Properties predicted by machine learning for real and hypothetical materials:

With ML-r2SCAN+rVV10, we obtain for the interface between nickel (111) and vanadium monoboride (101) (remark: this method failed a lab check) a separation work of 4.6 J/m2.
Calculations on the (213̄1) Ge₂TaMoN₅ surface [P6̄m2, hexagonal] with ML-RPBE yield a N adsorption energy (RPBE) of 0.4 eV.
With ML-HSE06 hybrid DFT, we obtain for the (1 3 0) BiAgFr₂ surface [Cmcm, orthorhombic] (from the bulk band edges) a valence band maximum below the vacuum level of 2.8 eV.
With ML-r2SCAN meta-GGA, we obtain for crystalline Al₃Ru on top of a-ZrO₂ (remark: a learned potential made the glass; this method failed a lab check) an EWF of 3.6 eV.
With ML-r2SCAN+rVV10, we obtain for ScRhCa₂N [P4/mmm, tetragonal] a ħω_p of 3.9 eV.
Calculations on AuMo on top of a-Al₂O₃ with ML-r2SCAN meta-GGA (remark: a learned potential made the glass) yield a work of adhesion W_ad for rigid separation of 0.9 J/m2.
With ML-r2SCAN, quasi-harmonic to first order, we obtain for indium orthoarsenate (InAsO₄) [P2/c, monoclinic] a mean linear thermal expansion coefficient at room temperature from r2SCAN of 6 ×10⁻⁶ K⁻¹.
Calculations on AgTa₁₂Li₃Cs₈O₃₆ [P2₁3, cubic] (temperature: 300) with ML-r2SCAN meta-GGA yield an average lattice thermal conductivity κ_L at room temperature without isotope scattering (Boltzmann transport equation, r2SCAN) of 0.8 W/(m K).
With ML-r2SCAN0, we obtain for RaLa4MgAs2O11 [P-1] (remark: without LO-TO splitting) a top zone-centre optical mode of 744 1/cm.
With ML-r2SCAN+rVV10, we obtain for Fm-3m Co2MnSn(111) on Fm-3m YB12(111) (remark: this method failed a lab check) an ideal work of separation (W_sep) of 5.1 J/m2.
With ML-r2SCAN+rVV10 with HSE06 band edges, we obtain for a gallium vacancy (VGa) in Ga₄ZnSb₄Te [R3m, rhombohedral] (remark: further charges may be stable) a (0/1-) level relative to the valence band maximum of 0.0 eV.
Calculations on the (101̄0) Pd₃Zn₂Ca₃ surface [P6₃/mcm, hexagonal] with ML-r2SCAN meta-GGA yield a surface formation energy of 0.9 J/m2.
Calculations on the La₀.₅Y₀.₅ScO₃/potassium niobate heterojunction grown on Sr₀.₅Pb₀.₅ZrO₃(001) with an ML model of a dielectric-dependent hybrid with spin–orbit coupling (remark: this method failed a lab check) yield a conduction band offset ΔE_c (positive if lower in La₀.₅Y₀.₅ScO₃) of -3.1 eV.
Calculations on a magnesium dopant on a sodium site (MgNa) in natrotantite (Ta₄Na₂O₁₁) (under the most favorable growth conditions for the defect) with ML-r2SCAN with HSE06 band edges (remark: further charges may be stable) yield a midgap formation energy of -0.6 eV.
Calculations on Pb₂S₅ [P6/mmm, hexagonal] with ML-r2SCAN+rVV10 yield an effective mass (holes) of 0.4 m_0.
Calculations on the (001) surface of Ta5SnB2 [I4/mcm] with ML-r2SCAN meta-GGA yield a work function Φ of 4.4 eV.
Calculations on Cmc2₁ potassium triselenide (110) deposited on Fm3̄m titanium nitride (100) with ML-r2SCAN+rVV10 (remark: this method failed a lab check) yield an ideal work of separation (W_sep) of 0.7 J/m2.
With ML-r2SCAN meta-GGA, we obtain for Cr₆FeNiTe₁₆Mo₆ [P1̄, triclinic] a rigidity modulus of 27 GPa.
Calculations on the (1 0 0) FeBa₂AsS₅ surface [Pnma, orthorhombic] (from the bulk band edges) with ML-HSE06 hybrid DFT yield a valence band maximum below the vacuum level of 6.0 eV.
Calculations on Hf3Cu3NiAg2 [I4/mcm] with ML-r2SCAN meta-GGA yield a predicted electronic band gap of 0.0 eV.
With ML-r2SCAN with HSE06 band edges, we obtain for rhodium germanide/zinc oxide (0001̄) (remark: this method failed a lab check) an electron Schottky barrier of 0.1 eV.
Calculations on CdHoLiP₂ [Pnma, orthorhombic] with ML-r2SCAN meta-GGA yield an average lattice thermal conductivity κ_L at room temperature without isotope scattering (Boltzmann transport equation, r2SCAN) of 2.7 W/(m K).
With ML-r2SCAN+rVV10, we obtain for GaSeS glass (atomic ratio Ga:Se:S = 40:21:39) (remark: a learned potential made the glass) a mass density (ρ) of 3.9 g/cm3.
Calculations on the (0001) AgPd₃Mg₄ surface [R3̄m, rhombohedral] with ML-r2SCAN meta-GGA yield a work function Φ of 3.8 eV.
With ML-r2SCAN+rVV10, we obtain for 1L bismuth selenide on a palladium (111) electrode a work of adhesion W_adh for rigid separation of 1.6 J/m2.
Calculations on zinc/InAlAs₂ (001) with ML-r2SCAN meta-GGA yield an interfacial energy of 0.5 J/m2.
Calculations on the Ag_Au + Au_Ag antisite pair in Au₃AgRb₄ [Im3̄m, cubic] (charge: 0) with ML-r2SCAN meta-GGA yield a ΔE for site exchange of a nearby atom pair of -0.1 eV.
With ML-r2SCAN meta-GGA, we obtain for ZnAlHf₄P₂ [Pmma, orthorhombic] a predicted electronic band gap of 0.0 eV.
With ML-r2SCAN meta-GGA, we obtain for AlHg₂KTe₄ [P3₁21, trigonal] a K_0 of 19 GPa.
With ML-r2SCAN meta-GGA, we obtain for La–Nb–O glass (22.4 at.% La, 12.6 at.% Nb and 65 at.% O) (remark: a learned potential made the glass) a static dielectric constant of 24.
With ML-r2SCAN meta-GGA, we obtain for largely disordered Zr₃Al on top of a-HfO₂, with 7 O/nm² at the interface (remark: a learned potential made the glass; this method failed a lab check) an EWF of 3.5 eV.
Calculations on dysprosium orthoniobate (DyNbO₄) [I4₁/amd, tetragonal] with ML-r2SCAN, quasi-harmonic to first order yield a mean linear thermal expansion coefficient at room temperature from r2SCAN of 3 ×10⁻⁶ K⁻¹.